Properties predicted by machine learning.

[ML-HSE06] orthorhombic copper(II) pyrovanadate (space group #63): predicted band-gap energy = 3.43 eV
[ML-DD-RSH-CAM with spin-orbit coupling] orthorhombic Ag2CdSnS4 (space group #31): predicted band-gap energy = 1.89 eV
[ML-HSE06] triclinic C15H17IP2 (space group #2): predicted band-gap energy = 3.99 eV
[ML-HSE06] tetragonal Y8Ge5Te (space group #82): predicted band-gap energy = 0.00 eV
[ML-HSE06] rhombohedral K2Fe3F8 (space group #166): predicted band-gap energy = 3.35 eV
[ML-HSE06] monoclinic CuAs2 (space group #14): predicted band-gap energy = 0.92 eV
[ML-HSE06] triclinic Na4PoO5 (space group #2): predicted band-gap energy = 2.77 eV
[ML-HSE06] cubic Bi2Cd2O7 (space group #227): predicted band-gap energy = 0.25 eV